{"compound": "Tl₂TiF₆", "space_group": "Pmmm, #47", "method": "ML-r2SCAN", "net spin moment [μB/atom]": 0.000}
{"compound": "Sc2CuGe3", "space_group": "Pmm2", "method": "ML-r2SCAN", "product of resistivity and electron mean free path along the least favourable axis [×10⁻¹⁶ Ω m²]": 27.9}
{"compound": "BaPdF₄", "space_group": "I4/mcm, #140", "system": "evaluated at temperature T = 300 K", "method": "ML-r2SCAN", "κ-weighted median phonon speed [km/s]": 1.89}
{"compound": "NiS₆F₂", "space_group": "C2/m, #12", "method": "ML-r2SCAN+rVV10", "highest longitudinal-optic mode frequency at the Brillouin zone centre [cm-1]": 602}
{"compound": "HoMg₂Co₉", "space_group": "R3̄m, #166", "method": "ML-r2SCAN", "DOS(EF) [per eV per atom]": 0.77}
{"compound": "FrCdAsS3", "space_group": "C2/c", "method": "ML-r2SCAN", "average sound velocity [km/s]": 1.65}
{"compound": "YInO₃(101̄0) (P6₃cm) on Cu₂O(110) (Pn3̄m)", "method": "ML-r2SCAN+rVV10 with HSE06 band edges", "conduction band step from Cu₂O to YInO₃ [eV]": -0.31}
{"compound": "H₃TiO₄", "space_group": "P2₁/c, #14", "method": "ML-r2SCAN+U and HSE06", "ε0 − ε∞": 10.0}